Estimated by a model fitted to DFT

## C2/m TaSb2(001) on C2/c LuNbO4(010)
ML-r²SCAN+rVV10 results
remark: this method failed a lab check: work of separation
work of separation (WoS): 1.11 J/m²

## Nb3Si(100)/SiTe2(10-10) stack
ML-r²SCAN+rVV10 results
work of separation (WoS): 2.75 J/m²

## tetragonal HfO2(100)/Sr2PdO3(001) stack
ML-r²SCAN+rVV10 results
work of separation (WoS): 1.78 J/m²

## Na(100)/V3B2(201) stack
ML-r²SCAN+rVV10 results
work of separation (WoS): 1.24 J/m²

## TaTe2(20-1)/RbN3(100) stack
ML-r²SCAN+rVV10 results
remark: this method failed a lab check: work of separation
work of separation (WoS): 0.27 J/m²

## film of RuAl(110) on B-ended W2B(001)
ML-r²SCAN+rVV10 results
remark: this method has passed no lab check, and failed one on pairs that react
interfacial cleavage energy: 4.36 J/m²

## Co2Si(101)/LiI(110) stack
ML-r²SCAN+rVV10 results
remark: this method failed a lab check: work of separation
work of separation (WoS): 0.91 J/m²

## NbP(103)/cubic C(100) stack
ML-r²SCAN+rVV10 results
remark: this method failed a lab check: work of separation
work of separation (WoS): 2.88 J/m²

## Al(001) on SiO2(001) (α-cristobalite structure)
ML-r²SCAN+rVV10 results
remark: this method failed a lab check: a work of adhesion's change between two substrates
interfacial cleavage energy: 1.81 J/m²

## Ho(0001)/Hf3AlN(021) stack
ML-r²SCAN+rVV10 results
work of separation (WoS): 3.2 J/m²

## P63/mmc Cr2AlC(0001) on Pm-3m RbCaF3(100)
ML-r²SCAN+rVV10 results
remark: this method failed a lab check: work of separation
work of separation (WoS): 0.62 J/m²

## TiO2(100) [P42/mnm]/KH(110) stack
ML-r²SCAN+rVV10 results
work of separation (WoS): 0.48 J/m²

## NbSe2(0001)/W2C(101) stack
ML-r²SCAN+rVV10 results
work of separation (WoS): 2.47 J/m²

## YCu5(0001)/NaMgAs(001) stack
ML-r²SCAN+rVV10 results
remark: this method failed a lab check: work of separation
work of separation (WoS): 0.93 J/m²

## Co2B(211)/TiSb2(110) stack
ML-r²SCAN+rVV10 results
work of separation (WoS): 2.8 J/m²

## film of Pb(001) on ZrC(110)
ML-r²SCAN+rVV10 results
remark: this method has passed no lab check, and failed one on pairs that react
interfacial cleavage energy: 2.13 J/m²

## YGa2(0001)/ZrSi(001) stack
ML-r²SCAN+rVV10 results
work of separation (WoS): 2.38 J/m²

## LaCu2(0001)/Cu6Sn5(001) stack
ML-r²SCAN+rVV10 results
work of separation (WoS): 2.51 J/m²

## Ta2Se(001)/ZrSi(001) stack
ML-r²SCAN+rVV10 results
work of separation (WoS): 0.91 J/m²

## film of La(001) on Al-ended AlB2(0001)
ML-r²SCAN+rVV10 results
remark: this method has passed no lab check, and failed one on pairs that react
interfacial cleavage energy: 2.07 J/m²

## Amm2 BaTiO3(010) on F-43m GaP(100)
ML-r²SCAN+rVV10 results
work of separation (WoS): 0.72 J/m²

## P-31m Ta2N(10-10) on R-3 ZnSnF6(01-12)
ML-r²SCAN+rVV10 results
remark: this method failed a lab check: work of separation
work of separation (WoS): 3.15 J/m²

## I-43d Y2C3(100) on P-3m1 Co2AlSi2(01-11)
ML-r²SCAN+rVV10 results
work of separation (WoS): 2.33 J/m²

## Ir(100)/hexagonal GaN(11-20) stack
ML-r²SCAN+rVV10 results
remark: this method failed a lab check: work of separation
work of separation (WoS): 3.22 J/m²